* SrPbW2O8 (I-4): ML-G0W0 with spin-orbit coupling estimated band gap 5.24 eV
* K₂UOF₅ (I4mm): ML-DFT-HSE06 estimated band gap 4.37 eV
* Bi₃Mo₂SbO₁₂ (P1): ML-DFT-HSE06 estimated band gap 2.84 eV
* Fr₂KGdBr₆ (C2): ML-DFT-HSE06 estimated band gap 5.35 eV
* Zn₉GeS₁₀ (R3̄): ML-DFT-HSE06 estimated band gap 2.58 eV
* Ag₂HgSiSeS₃ (P2₁/m): ML-DD-RSH-CAM with spin-orbit coupling estimated band gap 1.93 eV
* Er4K5P7 (I-42m): ML-DFT-HSE06 (remark: 4f levels left out) estimated band gap 1.30 eV
* ZrOSe (P213): ML-GW (G0W0@HSE06) estimated band gap 3.46 eV
* NiVO₄ (C2/c): ML-DFT-HSE06 estimated band gap 1.99 eV
* Dy3NSe3 (Pnma): ML-DFT-HSE06 (remark: 4f levels left out) estimated band gap 2.00 eV
* PtRhSe₂ICl (P1̄): ML-DFT-HSE06 estimated band gap 0.42 eV
* C₁₀H₈BrNO₂ (P1̄): ML-DFT-HSE06 estimated band gap 3.64 eV
* SrCo₂As₂ (I4/mmm): ML-DFT-HSE06 estimated band gap 0.00 eV
* CuNiPS₄ (Imma): ML-DFT-HSE06 estimated band gap 0.79 eV
* SiHg₄B₄Pd (P6₃cm): ML-DFT-HSE06 estimated band gap 0.00 eV
* Ba21Sr3Cd8O32 (Pm-3m): ML-DFT-HSE06 estimated band gap 2.03 eV